Machine-learning estimates for real and hypothetical materials (not first-principles results).

Within an ML model of a learned potential, amorphous Ga0.12Si0.4Se0.3S0.18 is found to have a density of 3.3 g/cc.